Estimates, from a fitted model

Columns: ML-estimated atomic volume Ω [Å³]; ML-estimated formation enthalpy [eV per atom]
Cd0.94Zn0.06Al2S4 | 22.3 -1.21
KNaP2H2S7 | 22.2 -0.63
Fd-3m Mn(AgS2)2 | 20.0 -0.35
RuPb2Se2ClO8 | 16.17 -1.12
SrLu2S4 | 23.4 -2.36
Rb4Ga3S14 | 27.3 -0.86
CsGdTiS4 | 27.3 -1.86
Pt0.96Te0.04Br4 (P2_1/c, no. 14) | 29.3 -0.34